Estimates, from a fitted model

Columns: ML-estimated Debye temperature [kelvins]; ML-estimated bulk modulus K [GPa]
rhodium niobium carbide (Rh6Nb6C), 357 270
Ni4Sb8.4Sn3.6, 239 75
Al4C, 629 110
intermetallic DyRh0.95Ga0.05Bi, 208 110
TiO2In, 374 100
intermetallic ErNi2In, 280 110
intermetallic ZrZn4Ag, 303 100
ytterbium nickel iron oxide (YbNi3Fe4O12), 534 200